Surrogate-model predictions

SiC, C-site Co with an adjacent C vacancy, q = +1, 3C by ML-estimated HSE06 -> kinetic barrier to long-range diffusion 4.79 eV